None of the values below was calculated or measured; each is a machine-learned estimate of what the named method would yield. Some random noise has been added.

If you need the pairing energy (positive if bound) for neutral pair from neutral constituents for the Au_i-Ag_Ge associate in zinc blende Si0.5Ge0.5 (F-43m, atomically ordered alloy), ML-predicted HSE gives about 1.93 eV.
The ML-predicted HSE prediction for the interstitial-to-cluster binding energy of Si-I containing an interstitial Na atom attached to a vacancy with three B on neighbouring lattice sites (remark: all defects neutral) is 3.4 eV.
With the ML-predicted HSE functional, the interstitial trapping energy for the MgV cluster in diamond-cubic germanium with Al at an interstitial site attached (remark: all defects neutral) works out to about 3.3 eV.
For a pair made of Si at a substitutional site and Cl at a substitutional site in diamond-cubic Ge, we find the ML-predicted HSE binding energy of the complex (energy cost of separating the pair) for neutral pair from neutral constituents to be about 0.1 eV.
